Surrogate-model predictions

Formula; Symmetry; Case; Functional; Result
β-Si3N4; -; magnesium substituting for silicon paired with an iron interstitial; ML-predicted HSE06; neutral complex dissociation energy 5.03 eV
SiGe, ordered as zinc blende (the real alloy is random); -; Ag on Si's site next to interstitial F; estimated HSE06; defect-pair binding energy for Ag_Si(-1) + F_i(+1) → Ag_Si–F_i(0) 0.73 eV
hafnon, HfSiO4; -; complex of substitutional Mg on the Si site and S on the O sublattice at nearest-neighbour separation; ML-estimated HSE06; binding energy, neutral complex from neutral partners 3.29 eV
CuAu-type InGaAs2; -; 1NN complex of the Li interstitial with Sn on the In sublattice, an ordered alloy; ML-HSE06; Fermi-level-dependent binding energy at mid-gap -0.35 eV
InGaZnO4; P2/m; one Li atom in place of a host In atom and one S atom in place of a host O atom side by side, an ordered alloy; surrogate HSE06; association energy for Li_In(0) + S_O(+2) → Li_In–S_O(+2) 3.81 eV
baddeleyite-type HfO2; -; Sr atom occupying a Hf site beside substitutional Be on the Hf sublattice; ML-HSE06; pair binding energy at total charge -4 -0.15 eV
wurtzite ZnO; -; missing O atom beside Sc at a Zn site; ML-HSE06; complex binding energy for total charge +3 -1.25 eV
zinc-blende GaAs; -; 1NN complex of a single Ga vacancy with the Li-on-Ga substitution; ML-predicted HSE06; complex binding energy for total charge -3 -0.08 eV